Output of a DFT surrogate for possibly hypothetical materials:

| Compound | Symmetry | System | Functional | Remark | Result |
|---|---|---|---|---|---|
| LuScGa6O12 | C2/m | - | ML-r2SCAN+rVV10 | - | m<sub>e</sub>* 0.34 mₑ |
| NbRuB2 | Pnma | (011) surface | ML-r²SCAN | - | work function Φ 3.93 eV |
| Sc2CI2 | P-3c1 | - | ML-r2SCAN+rVV10 | - | m<sub>e</sub>* 0.63 mₑ |
| GaF<sub>3</sub> | #221 | - | ML-r²SCAN | - | predicted bandgap energy 5.84 eV |
| Sr2P2S6 | P21/c | - | ML-HSE06 | - | high-frequency dielectric constant ε<sub>∞</sub> 4.38 |
| ScN<sub>5</sub> (30-32) | #189 | - | ML-r²SCAN | - | surface energy per unit area 0.24 J/m^2 |
| MgSeO<sub>4</sub> (111) | #21 | - | ML-r²SCAN | - | surface energy per unit area 0.57 J/m^2 |
| ordered Ba<sub>0.875</sub>Sr<sub>0.125</sub>Nb<sub>4</sub>O<sub>11</sub> | #149 | - | ML-r²SCAN | - | ΔH<sub>f</sub> -3.02 eV atom⁻¹ |
| BS | #166 | N<sub>S</sub> | ML-r2SCAN+rVV10 with HSE06 band edges | further charges may be stable | ε(0/-) − E<sub>v</sub> 0.73 eV |
| amorphous Ge19Sb15Te66 | - | - | ML-r2SCAN+rVV10 | a learned potential made the glass | gravimetric density 5.63 g/cm³ |
| MgNiMnO<sub>4</sub> | #65 | - | ML-r2SCAN+U | - | predicted bandgap energy 1.70 eV |
| Ca<sub>2</sub>As<sub>2</sub>O<sub>7</sub> (-112) | #2 | from the bulk band edges | ML-HSE06 | - | VBM depth below vacuum 8.61 eV |
| Pnma TlAgTe(100) on Fm-3m AgBr(100) | - | - | ML-r2SCAN+rVV10 | this method failed a lab check | work of separation 0.54 J/m^2 |
| ordered In<sub>0.5</sub>Ga<sub>0.5</sub>As | #160 | gallium vacancy diffusion, ion charge: 3, path: the easiest | ML-r2SCAN+rVV10 on a learned potential's paths | - | E<sub>mig</sub> 1.69 eV |
| BaFe<sub>11</sub>O<sub>17</sub> | #194 | - | ML-r2SCAN, quasi-harmonic to first order | - | mean linear thermal expansion coefficient at room temperature from r2SCAN 8.7 ppm/°C |
| a-P<sub>0.6</sub>Al<sub>0.4</sub>O<sub>0.91</sub>N<sub>0.39</sub> deposited on 4H-SiC | - | - | ML-r2SCAN with hybrid band edges | a learned potential made the glass; this method failed a lab check | conduction band offset (barrier for electrons) 2.51 eV |
| BaAl2Ge | Amm2 | (100) surface | ML-r²SCAN | - | work function Φ 2.94 eV |
| Cs<sub>3</sub>Y<sub>3</sub>Te<sub>2</sub>Se<sub>4</sub> | #15 | - | ML-r2SCAN+rVV10 | - | ΔH<sub>f</sub> -1.89 eV atom⁻¹ |
| Sc8Cs3SeS4 | R-3m | - | ML-r²SCAN | - | rigidity modulus 19.9 GPa |
| Zn(0001) on Li-ended LiAlO2(101) (γ-LiAlO2 structure) | - | - | ML-r2SCAN+rVV10 with HSE06 band edges | - | n-SBH 2.55 eV |
| La<sub>12</sub>Bi<sub>3</sub>SbTe<sub>2</sub>N<sub>6</sub> | #59 | - | ML-HSE06 | - | predicted bandgap energy 0.00 eV |
| Rh(P) alloy at 700 K | - | - | ML-r²SCAN | - | grain boundary segregation free energy -1.46 eV |
| Ca<sub>2</sub>PtGa<sub>6</sub> | #164 | - | ML-r²SCAN | - | Drude plasma energy ħΩ_p 5.03 eV |
| V<sub>11</sub>Cu<sub>3</sub>Si<sub>3</sub>N<sub>3</sub> | #139 | - | ML-r²SCAN | - | predicted bandgap energy 0.00 eV |
| amorphous Ti83Si9Sc8 oxide | - | - | ML-r²SCAN | a learned potential made the glass | ε(0) 25.8 |
| a-ZrTiHf (atomic ratio Zr:Ti:Hf = 74:13:13) | - | - | ML-r²SCAN | a learned potential made the glass; the modulus is about 15% above a fully relaxed glass's | modulus of elasticity in tension 66 GPa |
| melt-quenched amorphous Y<sub>15.5</sub>Si<sub>12.5</sub>Al<sub>5.9</sub>Ti<sub>3</sub>O<sub>63.1</sub> | - | - | ML-r2SCAN with HSE06's shift | a learned potential made the glass; this method failed a lab check | predicted Tauc optical gap 4.67 eV |
| GeS monolayer supported on PtTe | - | - | ML-r2SCAN+rVV10 | - | unrelaxed work of adhesion 0.35 J/m^2 |
| Ag<sub>2</sub>Cr<sub>2</sub>O<sub>7</sub> | #43 | silver vacancy diffusion, ion charge: 2, path: the easiest | ML-HSE06 on a learned potential's paths | - | E<sub>mig</sub> 0.59 eV |
| NaCa<sub>3</sub>V<sub>4</sub>H<sub>12</sub> | #229 | - | ML-r²SCAN | - | predicted bandgap energy 0.00 eV |
| Na<sub>2</sub>SiSe<sub>3</sub> | #44 | - | ML-r2SCAN+rVV10 | without LO-TO splitting | highest phonon wavenumber at q = 0 (without LO–TO splitting) 473 cm^-1 |
| LiSe<sub>3</sub> (101) | #11 | - | ML-r2SCAN+rVV10 | - | work function Φ 4.99 eV |